These calculated values have been blurred a little, so none is exact

formula  symmetry  case  method  remark  result
monoclinic HZO (HfZrO4)  Pc  Sc-Ti pair (ScHf–TiHf), ordered alloy  approximate HSE06  -  E(-2/-3) - E_VBM 5.39 eV
zinc-blende GaP  F-43m  O on P's site next to a vacancy of P  approximate HSE06  the host may rearrange around O_P–v_P(+2); the host may rearrange around O_P–v_P(0); O_P–v_P can rearrange into a lower defect  E(+2/0) - E_VBM 0.73 eV
diamond cubic Si  Fd-3m  interstitial N  approximate HSE06  -  E(+1/0) - E_VBM 0.79 eV
baddeleyite-type hafnium oxide  -  Zr-Li pair (Zr_Hf–Li_i)  approximate HSE06  some electrons of Zr_Hf–Li_i(0) may be the host's own  E(+1/0) - E_VBM 5.14 eV